Surrogate-model predictions

According to estimated hybrid DFT (HSE06), diffusion of C-site Bi via C vacancies in 3C-SiC (space group F4̄3m) (q=+2) has a migration barrier of 7.14 eV.

According to ML-estimated hybrid DFT (HSE06), a complex of a vanadium interstitial defect and a Mn interstitial defect in beta-Si₃N₄ (remark: shallow levels aren't counted) has an E(+4/+3) - E_VBM of 0.94 eV.

According to ML-hybrid DFT (HSE06), Ca on Si's site next to interstitial Cu in alpha-quartz SiO2 (space group P3221) (remark: shallow levels aren't counted) has an E(+1/0) - E_VBM of 2.42 eV.

At the estimated hybrid DFT (HSE06) level, Na on Hf's site next to interstitial Fe in monoclinic HfO2 (space group P21/c) (remark: shallow levels aren't counted) shows an E_CBM - E(-2/-3) of 1.13 eV.

At the estimated hybrid DFT (HSE06) level, Ag on Al's site next to Fe on Al's site in wurtzite AlN (space group P63mc) shows a binding energy Eb ((Ag_Al-Fe_Al)⁺¹ formed from Ag_Al⁺¹ + Fe_Al⁰, positive means attraction) of 0.38 eV.

According to estimated hybrid DFT (HSE06), the Feᵢ-P_C associate in diamond (C) (remark: shallow levels aren't counted) has an E(+2/+1) - E_VBM of 2.24 eV.

At the estimated hybrid DFT (HSE06) level, the Znᵢ-Liᵢ associate in B4 ZnO shows a binding energy Eb ((Liᵢ-Znᵢ)⁺³ formed from Liᵢ⁺¹ + Znᵢ⁺², positive means attraction) of -0.82 eV.

According to ML-hybrid DFT (HSE06), Be on Zr's site next to Y on Zr's site in monoclinic ZrO2 (space group P21/c) (remark: shallow levels aren't counted) has an E(-1/-3) - E_VBM of 1.89 eV.

At the ML-estimated hybrid DFT (HSE06) level, the Ge_Al-Fe_Al associate in alpha-Al₂O₃ shows a binding energy Eb ((Fe_Al-Ge_Al)⁰ formed from Fe_Al⁻¹ + Ge_Al⁺¹, positive means attraction) of 0.64 eV.

According to surrogate hybrid DFT (HSE06), the Re_In-Ga_P associate in zinc-blende InP (space group F4̄3m) has a binding energy Eb (neutral defects, positive means attraction) of 1.83 eV.

At the surrogate hybrid DFT (HSE06) level, the Crᵢ-Se_S associate in 2H-WS₂ (space group P6₃/mmc) (remark: shallow levels aren't counted) shows an E_CBM - E(+2/+1) of 0.89 eV.

At the ML-DFT (r2SCAN) level, Re migration by the vacancy mechanism in TaC (space group Fm-3m) (rock-salt, on C's site, paired with a vacancy of C) shows a migration barrier of 4.19 eV.